Estimates, from a fitted model

Each compound, then its ML-estimated mean atomic volume [Å³/atom]
LiIn(GeO3)2 11.93
CrS$_2$O 17.04
monoclinic LaH$_6$C$_5$NCl$_4$ (Cc) 15.25
Nb$_3$TlCrF$_{11}$ 14.56
Co8Si2MoAs2O20 11.62
CaBaO2 17.48
SmMnSeCl 22.6
La2Pd5Rh5 17.34
KCuOF 15.11
Tm$_2$SiB$_2$O$_8$ 10.07
Zr$_{11}$H$_{10}$S$_2$ 13.06
CsCd$_2$Cl$_5$ 28.5
MnSb$_4$Ti$_{3.68}$Zr$_{0.32}$O$_{10}$ 15.05
CdAsH$_5$C$_4$N$_2$O$_4$ 11.53
HoCo6Sn6 16.91
Cu$_7$P$_3$O$_{11}$ 11.58
Ga2TeAu2 21.1
GeW$_2$O$_6$ 10.75
RbZnCdAsF$_2$ 19.83
ZrH$_5$C$_5$Cl$_3$ 14.75
rhombohedral BaLi$_2$Mg$_2$Sn$_2$ (R-3m) 26.1
Al$_{0.4}$Ga$_{3.6}$Bi$_2$O$_9$ 12.60
AgZn$_2$In$_{0.2}$Cr$_{0.8}$S$_4$ 20.0
RbMnH$_3$Mo$_3$O$_6$ 12.30